These notes report only estimates from a machine-learned model of what the named methods would give, not calculations or measurements. Some random noise has been added.

Within ML-HSE06, the association energy (neutral defects, positive means attraction) for Cu on Zr's site next to Sc on Zr's site in monoclinic ZrO2 (P21/c) comes to -0.5 eV.
With the ML-HSE06 functional, the pairing energy (neutral defects, positive = bound) for W on Ga's site next to interstitial Mn in wurtzite GaN (P63mc) works out to 1.2 eV.
ML-HSE06 predicts the Eb (neutral defects, positive means attraction) for Bi on O's site next to interstitial Ti in cubic Sc2O3 (Ia-3) to be 3.15 eV.
ML-HSE06 binding energy E_b (neutral defects, energy cost of separating the pair) for the Fe-Se pair (Fe_Ga–Se_O) in beta-Ga2O3: 0.0 eV.
With the ML-HSE06 functional, the E_b (neutral defects, > 0 is attractive) for a nearest-neighbor Mg_B–Cl_As pair in zinc-blende BAs works out to 3.26 eV.
In the case of the phosphorus-bromine pair (PAl–BrO) in alpha-Al2O3 (R-3c), the pairing energy for neutral pair from neutral constituents (positive if bound) from ML-HSE06 is 0.6 eV.
Here the association energy (positive if bound) for neutral defects for the As_Si-Se_O complex in alpha-quartz SiO2 is given by ML-HSE06 as 1.0 eV.
The predicted E_bind (neutral pair from neutral constituents, positive means attraction) for a cobalt substitutional on gallium next to an yttrium substitutional on gallium (CoGa–YGa) in CuAu-type In0.5Ga0.5As (alloy in an ordered configuration), using ML-HSE06, is about 0.4 eV.
Applied to a vacancy of Si next to a vacancy of Zr in ZrSiO4 (I41/amd), ML-HSE06 gives the association energy (energy released on pairing) for neutral pair from neutral constituents as 3.82 eV.
For the association energy (positive if bound) for neutral pair from neutral constituents for the Vac_Cu–Naᵢ complex in Cu₂O (Pn3̄m, no. 224), the ML-HSE06 value is 3.4 eV.
[ML-HSE06] The Eb for neutral pair from neutral constituents (isolated defects minus complex) for a Si-for-Mo substitution paired with a Te-for-S substitution (Si_Mo–Te_S) in 2H-MoS2 (P63/mmc, No. 194) is 0.27 eV.
For the binding energy of the complex for neutral defects (> 0 is attractive) of P on As's site next to interstitial Mn in zinc-blende AlAs (F-43m), ML-HSE06 yields 0.4 eV.
Applied to a vacancy of N next to As on O's site in Si2N2O (Cmc21), ML-HSE06 gives the pair binding energy (neutral defects, energy released on pairing) as 2.5 eV.
Modelling the complex formed by substitutional magnesium on the aluminum site and substitutional ruthenium on the aluminum site in θ-aluminum(III) oxide with ML-HSE06, one finds that the binding energy (neutral pair from neutral constituents, positive = bound) is 0.90 eV.
ML-HSE06 | hafnium at an interstitial site paired with vanadium at an interstitial site in wurtzite BeO | binding energy (positive if they attract) (between neutral defects) | about -0.3 eV
For S on O's site next to interstitial Ti in rutile TiO2 (P42/mnm), the ML-HSE06 binding energy of the complex (positive if bound) for neutral pair from neutral constituents is 0.3 eV.
With the ML-HSE06 functional, the pair binding energy (positive if bound) for neutral pair from neutral constituents for a pair made of substitutional Co on the Ga site and substitutional W on the Ga site in gallium antimonide works out to 0.4 eV.
Turning to a pair made of a Li interstitial and a Pt interstitial in alpha-quartz SiO2, the ML-HSE06 complex binding energy for neutral pair from neutral constituents (positive if bound) amounts to 1.63 eV.
